C12H8Cl2N2 [P2_1/c, no. 14]
functional: ML-hybrid DFT (HSE06)
estimated band gap E_g: 3.7 eV

In(101)/LiF(001) (rock salt type)
functional: ML-r2SCAN+rVV10 with HSE06 band edges
electron barrier height: 5.9 eV

amorphous Ti47Nb43Hf10 oxide
functional: ML-r2SCAN+rVV10
remark: a learned potential made the glass
elastic modulus: 99 GPa

ZrB12 on Ga2AsP(001)
functional: ML-DFT (r2SCAN)
specific interfacial energy: 1.4 J/m²

Mo7TeO24 [P1], neutral O vacancy, O-rich
functional: ML-DFT (r2SCAN)
energy of formation: 1.1 eV

amorphous Si79Mg21 oxynitride with 24% N
functional: ML-hybrid DFT (HSE06)
remark: a learned potential made the glass
estimated energy gap including band tails: 4.6 eV

intermetallic Ba2Mg6In3 [P-62m, no. 189]
functional: ML-DFT (r2SCAN)
ω_p: 3.1 eV

sodium magnesium phosphide NaMg4P3 [R-3m, no. 166], Na-on-Mg antisite (NaMg)
functional: ML-r2SCAN+rVV10 with HSE06 band edges
remark: further charges may be stable
E(0/+1) - E_VBM: 0.1 eV

Ag6Hg3Sb4S12 [R3, no. 146], Sb-on-Ag antisite (SbAg)
functional: ML-hybrid DFT (HSE06)
remark: further charges may be stable
E(0/+1) - E_VBM: 1.1 eV

rubidium cerium fluoride Rb3CeF7 [Cm, no. 8]
functional: ML-hybrid DFT (HSE06)
estimated band gap E_g: 5.1 eV

strontium zinc iridium oxide SrZnIrO5 [C2/c, no. 15], Gd at the Zn position (GdZn), in the growth that favours it most
functional: ML-r2SCAN with HSE06 band edges
remark: further charges may be stable
defect formation energy at mid-gap: 0.5 eV

cobalt tin silicide Co3SnSi [R-3m, no. 166]
functional: ML-DFT (r2SCAN)
G: 79 GPa

melt-quenched amorphous Y2O3-TiO2-HfO2-ZrO2 (33.3 mol% Y2O3, 20 mol% HfO2 and 10.7 mol% ZrO2, balance TiO2)
functional: ML-r2SCAN+rVV10
remark: a learned potential made the glass
elastic modulus: 125 GPa

In0.625Al0.375As0.875Sb0.125/In0.375Al0.625Sb heterostructure (substrate: AlAs0.125Sb0.875(001))
functional: ML-HSE06 + SOC
remark: this method failed a lab check
valence band lineup (In0.625Al0.375As0.875Sb0.125 measured from In0.375Al0.625Sb): -0.5 eV

intermetallic Sr2PtZn6 [P-3m1, no. 164]
functional: ML-DFT (r2SCAN)
K_0: 60 GPa

P4/nmm CaHBr(001) with a P4/mbm Mo3B2(201) overlayer
functional: ML-r2SCAN+rVV10
remark: this method failed a lab check
interfacial work of separation: 0.5 J/m²